* orthorhombic AuAlWO6 (space group Pbcm, #57), vacant Au site: ML-hybrid DFT (HSE06) (remark: further charges may be stable) (+1/0) thermodynamic transition level above the valence band edge 0.87 eV
* monoclinic RbTl5SiO10 (space group C2/m, #12): ML-DFT (r2SCAN) mh 3.4 m₀
* rhombohedral Ca2Ge2IrO8 (space group R-3c, #167): ML-DFT (r2SCAN) electron effective mass 13.0 m₀
* tetragonal Ti4TaC4(310) surface (space group I4/m, #87): ML-DFT (PBEsol) surface energy per unit area 2.17 J m⁻²
* monoclinic TlPbOI (space group C2/m, #12), neutral vacant O site, O-rich: ML-DFT (r2SCAN) E_f 3.47 eV
* amorphous SiO2/HfO2 gate stack with 75% Ba–25% Zr oxide dipole layer: ML-DFT (r2SCAN) (remark: a learned potential made the glass; this method failed a lab check; the HfO2 is largely crystalline) threshold voltage shift ΔVth -1.134 V
* triclinic Lu2CrO3(SeO3)3 (space group P-1, #2): ML-DFT (r2SCAN) εs 10.4
* trigonal Gd2U3Al3Sn2O20 (space group P321, #150): ML-PBEsol+U εs 18.9
* trigonal Rb3LiSm3TlO8 (space group P3m1, #156): ML-r2SCAN, without spin-orbit coupling, over all directions electron effective mass 0.63 m₀
* rhombohedral cesium magnesium iodide (space group R3m, #160): ML-r2SCAN and r2SCAN+rVV10 optical permittivity ε_opt 3.66
* Ba0.5Pb0.5Hf0.75Sn0.25O3/BiInO3 interface (substrate: PbSnO3(001)): an ML model of a dielectric-dependent hybrid + SOC (remark: this method failed a lab check) conduction band discontinuity ΔEc (positive if higher in the second layer) -0.52 eV
* interface between Re3Lu and HfO2: ML-DFT (r2SCAN) (remark: a learned potential made the glass) unrelaxed work of adhesion 3.45 J m⁻²
* tetragonal Mn9Au31(310) surface (space group P4/m, #83): an ML model of the study of adsorption in HSE06+D4 (starting from r2SCAN's structures) hydrogen adsorption energy E_ads at the HSE06-D4 level -0.17 eV
* orthorhombic BaPtIn2 (space group Cmcm, #63): ML-DFT (r2SCAN) average linear thermal expansivity at T = 300 K 15.9 ppm/°C
* trigonal Mn5Tc12C6 (space group P-3, #147): ML-DFT (r2SCAN) estimated band gap 0.00 eV
* CaZrO3/BiYO3 on PbSnO3(001): an ML model of a dielectric-dependent hybrid + SOC (remark: this method failed a lab check) valence band discontinuity ΔEv (positive if higher in the first layer) -1.48 eV